At the ML-r²SCAN with HSE06 band edges level, V on Mg's site in Mg3Al14O24 (space group Cm) (in the growth that favours it most) (remark: further charges may be stable) shows a formation energy with Fermi level in mid gap of 0.14 eV.

At the ML-r²SCAN+rVV10 with HSE06 band edges level, the cubic SrO (100)/M'-type GdTaO4 (001) interface (remark: 4f levels left out) shows a valence offset (film less substrate) of 1.21 eV.

At the ML-r²SCAN+U level, Hf13O22 (space group No. 122) shows a mean electron mass of 2.8 electron masses.

At the ML-DFT (r2SCAN) level, Nb3Rh on top of InGaAs2 (001) shows an interface energy of 0.49 J/m².